{"compound": "LiCu3Ag6Te3S8", "space_group": "#167", "method": "ML-r2SCAN", "formation enthalpy [eV per atom]": -0.19}
{"compound": "amorphous Ti42Y22Si22Al14 oxide", "method": "ML-r2SCAN", "remark": "a learned potential made the glass", "per-atom formation energy [eV per atom]": -3.19}
{"compound": "(031)-oriented Lu3Y5O12 surface", "space_group": "#1", "system": "from the bulk band edges", "method": "ML-r2SCAN", "E_vac − E_VBM [eV]": 5.73}
{"compound": "(011)-oriented TaSbO5 surface", "space_group": "#14", "system": "from the bulk band edges", "method": "ML-HSE06", "E_vac − E_VBM [eV]": 8.56}